Surrogate-model predictions

Crystal, Symmetry, System, Functional, Remark, Result
diamond (C), -, Al_C-Pd_C pair, estimated HSE06, -, association energy for Al_C(+1) + Pd_C(+1) → Al_C–Pd_C(+2) 4.02 eV
monoclinic Ga2O3, -, one Na atom in an interstitial position directly beside O at an interstitial site, surrogate HSE06, shallow levels aren't counted, "+1/-1 level, VBM-referenced 2.66 eV"
sapphire (Al2O3), -, La_Al-Mo_Al pair, surrogate HSE06, -, complex binding energy with E_F at the conduction band's bottom 0.73 eV
α-quartz SiO2, P3221, Ca replacing a Si atom paired with Ga replacing a Si atom, surrogate HSE06, -, binding energy (positive if they attract) (Ca_Si(0) + Ga_Si(-1) → Ca_Si–Ga_Si(-1)) 1.05 eV
zinc-blende GaAs, -, "diffusing I interstitials, q = +1", ML-estimated r2SCAN, -, energy barrier for diffusion (excluding formation) 1.16 eV
cubic BN, -, vacancy of B next to interstitial F, ML-estimated HSE06, -, "complex binding energy, v_B(0) + F_i(+1) → v_B–F_i(+1) 4.26 eV"
rhombohedral LaAlO3, R-3c, Ni at an interstitial site and a vacancy on the O sublattice side by side, surrogate HSE06, -, binding energy (positive if they attract) (between neutral defects) 0.95 eV
tungstenite (WS2), P63/mmc, Nb at a site normally held by W and Na at a site normally held by W side by side, ML-HSE06, shallow levels aren't counted, transition level above valence band (0/-1) 0.06 eV
monoclinic HfO2, -, As_O with a neighbouring V_O in charge state -1, surrogate HSE06, -, diffusion barrier 3.35 eV
zinc-blende SiGe, F-43m, "S_Si substitutional defect and a vacant Ge site side by side, an ordered alloy", ML-predicted HSE06, shallow levels aren't counted, E_C − ε(+1/0) 0.95 eV
silicon, -, Al in interstitial configuration in charge state -1, ML-r2SCAN, -, rate-limiting migration barrier 1.03 eV
4H-SiC, P63mc, Mn_Si-O_i complex, ML-estimated HSE06, -, "complex binding energy, Mn_Si(-1) + O_i(0) → Mn_Si–O_i(-1) 0.9 eV"